Calculated results with some random noise added

- β-Ga2O3, Zn at a Ga site: approximate HSE06 ε(0/-1) measured down from the conduction band edge 3.22 eV
- silicon, Ga-on-Si substitution and Se substituting for Si side by side: approximate HSE06 charge transition level (+1/0) below the conduction band minimum 0.46 eV
- wurtzite AlN, Al vacancy directly beside one Zn atom in place of a host Al atom: approximate HSE06 (remark: Zn_Al–v_Al can rearrange into a lower defect) ε(-2/-3) measured down from the conduction band edge 2.16 eV